Estimates from a network trained on simulations for real and hypothetical materials (not simulated directly)

We ran ML-r2SCAN+rVV10 with HSE06 band edges on a Ge2Sb2Te5(0001)/BaSnO3(110) junction and found that its hole barrier from Ge2Sb2Te5 into BaSnO3 is 2.63 eV.

When Bi4Se3(0001) on top of BiNbO4(010) is calculated with ML-r2SCAN+rVV10 (remark: this method failed a lab check), the separation work is 0.27 J/m2.

We ran ML-r2SCAN+rVV10 on BeSnSb2 in I-42d and found that its κL (avg., isotopically pure, 300 K, r2SCAN-BTE) is 21.4 W/m·K.

We ran ML-r2SCAN on the (21-32) surface of LaRh3Ga2 in P6/mmm and found that its work function is 3.96 eV.

When monoclinic OsIn3Zn12Y2 in P21/m is calculated with ML-r2SCAN, the B0 is 89 GPa.

When a (0 1 0)-oriented surface of orthorhombic GaZnAsTe in Pmn21 is calculated with ML-r2SCAN+rVV10, the VBM depth below vacuum is 5.01 eV.

When the Ru(11-20)/single-layer h-BN junction is calculated with ML-r2SCAN+rVV10, the unrelaxed work of adhesion is 1.19 J/m2.

When amorphous SiO2/HfO2 with a mixed-oxide dipole layer (75% Pa, 25% Na) is calculated with ML-r2SCAN (remark: a learned potential made the glass; this method failed a lab check; the HfO2 is largely crystalline), the threshold-voltage change (ΔVTH) is -0.539 V.

When hexagonal MoTe2(0001) on top of La2TiO5(001) is calculated with ML-r2SCAN+rVV10 (remark: this method failed a lab check), the separation work is 0.40 J/m2.

When orthorhombic Rh4Pt4V2LaCa in Ima2 is calculated with ML-r2SCAN, the plasma frequency is 2.87 eV.

We ran ML-HSE06 on N_Se in triclinic YPSe3S in P-1 (remark: further charges may be stable) and found that its acceptor ionization energy (0/-1) is 0.70 eV.

We ran ML-r2SCAN+rVV10 on tetragonal LaSrTe2F in P4/nmm and found that its electron effective mass m* is 0.36 m₀.